## Mg2In4Se3S5 [P3m1]
ML-r²SCAN and r²SCAN+rVV10 results
ε∞: 6.24

## Hf3W2O12 [Pbcn]
ML-r²SCANh results
ε∞: 3.01

## AgAlTe2 [Pmc21]
ML-DFT (r2SCAN) results
ε∞: 7.66

## SrHf4O9 [Pmmn]
ML-DFT (r2SCAN) results
r2SCAN electronic dielectric constant: 4.25

## Pb3Se4 [C2]
ML-DFT (r2SCAN) results
r2SCAN electronic dielectric constant: 13.7

## BePbO3 [Aem2]
ML-DFT (r2SCAN) results
r2SCAN electronic dielectric constant: 5.39

## Ba3ZnSi8O8N8 [R3]
ML-hybrid DFT (HSE06) results
ε∞: 3.33

## Y2CuSi4O12 [P-1]
ML-hybrid DFT (HSE06) results
ε∞: 2.81

## MnP6H10C2N12 [P-1]
ML-hybrid DFT (HSE06) results
ε∞: 3.38

## YMg4Si7S6O22F19 [R-3]
ML-r²SCAN and r²SCAN+rVV10 results
ε∞: 2.27

## K2AgRhBr6 [P-3m1]
ML-DFT (r2SCAN) results
r2SCAN electronic dielectric constant: 3.96

## BaLaBeNbO6 [P2/c]
ML-hybrid DFT (HSE06) results
ε∞: 4.24